Properties predicted by machine learning for possibly hypothetical materials (not calculations)

We ran ML-HSE06+SOC on the Cd0.6875Hg0.3125Se/Mg0.6875Cd0.3125Se heterojunction, pseudomorphic on In0.6875Al0.3125P(001) (remark: this method failed a lab check) and found that its electron barrier from the first layer into the second is 1.22 eV. When Mg0.125Zn0.875O/In0.125Al0.875N on GaN(0001) is calculated with ML-HSE06+SOC (remark: this method failed a lab check), the electron barrier from the first layer into the second is 0.85 eV. We ran ML-HSE06+SOC on the Ga0.625In0.375As/Al0.6875In0.3125P heterojunction, pseudomorphic on In0.75Al0.25As(001) (remark: this method failed a lab check) and found that its electron barrier from the first layer into the second is 0.58 eV. We ran ML-HSE06+SOC on the In0.3125Al0.6875As0.5P0.5/Al0.3125In0.6875P heterojunction, pseudomorphic on Ge(110) (remark: this method failed a lab check) and found that its electron barrier from the first layer into the second is 0.08 eV. We ran ML-HSE06+SOC on the GaAs/Al0.625Ga0.375As0.25P0.75 heterojunction, pseudomorphic on InAs0.4375P0.5625(110) (remark: this method failed a lab check) and found that its electron barrier from the first layer into the second is 0.46 eV. When GaAs/AlSb on In0.4375Ga0.5625As(001) is calculated with ML-HSE06+SOC (remark: this method failed a lab check), the electron barrier from the first layer into the second is 0.51 eV. We ran ML-HSE06+SOC on the In0.4375Ga0.5625As0.375Sb0.625/In0.625Al0.3125Ga0.0625As0.5P0.5 heterojunction, pseudomorphic on Al0.625Ga0.375As0.4375Sb0.5625(001) (remark: this method failed a lab check) and found that its electron barrier from the first layer into the second is 0.11 eV. When the In0.75Al0.125Ga0.125As/AlSb0.8125As0.1875 heterojunction, pseudomorphic on GaSb(001) is calculated with ML-HSE06+SOC (remark: this method failed a lab check), the electron barrier from the first layer into the second is 1.14 eV. We ran ML-HSE06+SOC on the Ga0.6875In0.3125As/Al0.9375In0.0625P heterojunction, pseudomorphic on Si0.59Ge0.41(001) (remark: this method failed a lab check) and found that its electron barrier from the first layer into the second is -0.02 eV. We ran ML-HSE06+SOC on the In0.25Ga0.75As0.75Sb0.25/Mg0.625Zn0.375Se heterojunction, pseudomorphic on InP(110) (remark: this method failed a lab check) and found that its electron barrier from the first layer into the second is 0.58 eV. When the Ga0.0625Al0.9375As/Mg0.1875Zn0.8125Se heterojunction, pseudomorphic on Ge(001) is calculated with ML-HSE06+SOC (remark: this method failed a lab check), the electron barrier from the first layer into the second is -0.16 eV. When In0.25Ga0.75As0.3125Sb0.6875/InP on InP(001) is calculated with ML-HSE06+SOC (remark: this method failed a lab check), the electron barrier from the first layer into the second is -0.16 eV. We ran ML-HSE06+SOC on the InSb0.125As0.875/GaSb heterojunction, pseudomorphic on Cd0.0625Mg0.9375Se(110) (remark: this method failed a lab check) and found that its electron barrier from the first layer into the second is 0.89 eV. When the Cd0.75Zn0.25Se/In0.25Ga0.75As0.75P0.25 heterojunction, pseudomorphic on Zn0.25Cd0.75Se(001) is calculated with ML-HSE06+SOC (remark: this method failed a lab check), the electron barrier from the first layer into the second is 0.02 eV. When Ge0.875Sn0.125/In0.375Al0.0625Ga0.5625As0.625P0.375 on Si(001) is calculated with ML-HSE06+SOC (remark: this method failed a lab check), the electron barrier from the first layer into the second is 0.04 eV. We ran ML-HSE06+SOC on the Mg0.9375Cd0.0625Se/Al0.6875In0.3125As heterojunction, pseudomorphic on InP(001) (remark: this method failed a lab check) and found that its electron barrier from the first layer into the second is -0.06 eV. We ran ML-HSE06+SOC on the GaSb0.125As0.875/Ga0.4375In0.5625P heterojunction, pseudomorphic on GaAs(001) (remark: this method failed a lab check) and found that its electron barrier from the first layer into the second is 0.15 eV. We ran ML-HSE06+SOC on In0.3125Ga0.6875As0.125Sb0.875/AlAs0.125Sb0.875 on AlAs0.25Sb0.75(001) (remark: this method failed a lab check) and found that its electron barrier from the first layer into the second is 0.56 eV. When the Ga0.0625In0.9375As/AlSb0.9375As0.0625 heterojunction, pseudomorphic on GaSb(001) is calculated with ML-HSE06+SOC (remark: this method failed a lab check), the electron barrier from the first layer into the second is 1.40 eV. We ran ML-HSE06+SOC on the CdSe/MgS0.125Se0.4375Te0.4375 heterojunction, pseudomorphic on Hg0.3125Mg0.6875Se(001) (remark: this method failed a lab check) and found that its electron barrier from the first layer into the second is 1.44 eV. We ran ML-HSE06+SOC on the Al0.8125In0.1875As/In0.6875Al0.3125As0.1875Sb0.8125 heterojunction, pseudomorphic on GaAs(001) (remark: this method failed a lab check) and found that its electron barrier from the first layer into the second is -0.28 eV. We ran ML-HSE06+SOC on the Ga0.5625In0.4375P/Ga0.6875In0.3125As heterojunction, pseudomorphic on Ge(110) (remark: this method failed a lab check) and found that its electron barrier from the first layer into the second is -0.43 eV. We ran ML-HSE06+SOC on the In0.875Al0.125As0.875P0.125/In0.6875Al0.125Ga0.1875As heterojunction, pseudomorphic on GaSb(001) (remark: this method failed a lab check) and found that its electron barrier from the first layer into the second is -0.04 eV. When the In0.4375Al0.5625As0.5P0.5/AlSb heterojunction, pseudomorphic on InP(110) is calculated with ML-HSE06+SOC (remark: this method failed a lab check), the electron barrier from the first layer into the second is 0.09 eV. We ran ML-HSE06+SOC on the Ga0.9375Al0.0625N/Al0.75In0.25N heterojunction, pseudomorphic on GaN(0001) (remark: this method failed a lab check) and found that its electron barrier from the first layer into the second is 0.00 eV. We ran ML-HSE06+SOC on the In0.6875Al0.1875Ga0.125P/Ga0.375In0.625As heterojunction, pseudomorphic on InAs(001) (remark: this method failed a lab check) and found that its electron barrier from the first layer into the second is -0.63 eV. We ran ML-HSE06+SOC on In0.875Al0.125P/AlP0.75Sb0.25 on In0.25Ga0.75As(001) (remark: this method failed a lab check) and found that its electron barrier from the first layer into the second is -0.09 eV. When the Ga0.75In0.25As/Al0.0625Ga0.9375As0.625Sb0.375 heterojunction, pseudomorphic on InP(110) is calculated with ML-HSE06+SOC (remark: this method failed a lab check), the electron barrier from the first layer into the second is 0.40 eV. When the Ga0.5In0.5As/In0.25Al0.125Ga0.625As heterojunction, pseudomorphic on Ge(110) is calculated with ML-HSE06+SOC (remark: this method failed a lab check), the electron barrier from the first layer into the second is 0.22 eV. When the AlSb0.8125As0.1875/In0.5Al0.125Ga0.375As heterojunction, pseudomorphic on InAs(001) is calculated with ML-HSE06+SOC (remark: this method failed a lab check), the electron barrier from the first layer into the second is -1.07 eV. We ran ML-HSE06+SOC on the GaSb0.5As0.5/Al0.5625Ga0.4375As0.625Sb0.375 heterojunction, pseudomorphic on InP(001) (remark: this method failed a lab check) and found that its electron barrier from the first layer into the second is 0.43 eV. When the GaSb0.625P0.375/In0.0625Ga0.9375As0.4375P0.5625 heterojunction, pseudomorphic on GaAs(001) is calculated with ML-HSE06+SOC (remark: this method failed a lab check), the electron barrier from the first layer into the second is -0.02 eV.